Estimates for ideal, clean interfaces

When I4/mcm TiSb2(110) on P-4m2 InGaP2(100) [zincblende (110)] is calculated with ML-r2SCAN+rVV10 (remark: this method failed a lab check: work of separation), the work per unit area to separate the interface into two free surfaces is 1.2 J m-2. We ran ML-r2SCAN+rVV10 on the In (101)–NbN (110) (rock salt structure) interface (remark: this method has passed no lab check, and failed one on pairs that react) and found that its reversible work per unit area to separate the interface into two free surfaces is 2.1 J m-2. We ran ML-r2SCAN+rVV10 on a film of P63mc CdS (10-10) on P63/mmc YSF (0001) and found that its work per unit area to separate the interface into two free surfaces is 0.9 J m-2. When P63/mmc Tc(0001) on P63/mmc Mg(10-10) is calculated with ML-r2SCAN+rVV10, the work per unit area to separate the interface into two free surfaces is 2.7 J m-2.